Task: estimate the ML-r2SCAN+rVV10 result for Ba2GeO2Te2 (#11).
Answer: electron effective mass 0.49 m_e

Q: What does ML-r2SCAN give for Cu2ZnTiSe2S2 (#14)?
A: The electronic part of the relative permittivity (ε_el) is 8.4.

Task: estimate the ML-r2SCAN+rVV10 with HSE06 band edges result for Be on Te's site in MgBe9HgTe11 (P3) (in the growth that favours it most) (remark: further charges may be stable).
Answer: E_form (E_F at midgap) 3.65 eV

Task: estimate the ML-r2SCAN with HSE06 band edges result for the Sr–Ga2AsSb (110) interface (remark: this method failed a lab check).
Answer: E_c − E_F at the interface 0.11 eV

Q: What does ML-r2SCAN+rVV10 give for Tl (0001) bonded to LaScO3 (010) (orthorhombic perovskite structure) (remark: this method failed a lab check)?
A: The interfacial cleavage energy is 1.03 J/m^2.

Q: What does ML-r2SCAN give for the HfW2–α-Ga2O3 (0001) interface?
A: The interface energy is -3.21 J/m^2.

Q: What does ML-r2SCAN with HSE06 band edges give for N at the O position (NO) in Li2PdO2 (#71) (in the growth regime where the defect forms most readily) (remark: further charges may be stable)?
A: The E_form (E_F at midgap) is 2.90 eV.

Task: estimate the ML-r2SCAN result for Ba4Bi11O20F (#36).
Answer: electron effective mass 1.09 m_e

Q: What does ML-r2SCAN+rVV10 give for MgHfO2 (#194) (temperature: 300)?
A: The isotope-pure κ_ph at T = 300 K, averaged over directions (BTE, r2SCAN) is 36 W m⁻¹ K⁻¹.

Q: What does ML-r2SCAN+rVV10 with HSE06 band edges give for ZrC (100)/ML GaSe (remark: this method failed a lab check)?
A: The E_c − E_F at the interface is 0.51 eV.

Q: What does ML-r2SCAN+U and HSE06 give for Na4Au2O5 (#2)?
A: The static dielectric constant ε_0 is 7.8.

Q: What does an ML model of a learned potential give for amorphous Ga10Ge19Si6Se12S53 (at.%)?
A: The specific mass is 2.92 g/cm^3.

Q: What does ML-r2SCAN give for the Al–V exchange defect in Al8V5Cr3Cu (#146) (charge: 0)?
A: The formation energy of a close antisite pair is 0.00 eV.

Q: What does ML-r2SCAN+rVV10 give for amorphous Si0.4Al0.33Zr0.27O1.55N0.19 (remark: a learned potential made the glass)?
A: The energy of formation is -2.97 eV atom⁻¹.

Task: estimate the ML-r2SCAN with hybrid band edges result for InSb with a Hf2Ta2O9 overlayer (remark: a learned potential made the glass; this method failed a lab check).
Answer: conduction band offset (insulator minus the semiconductor) 2.73 eV

Task: estimate the ML-r2SCAN+rVV10 result for Ca2SbCl (#166).
Answer: electron effective mass 0.44 m_e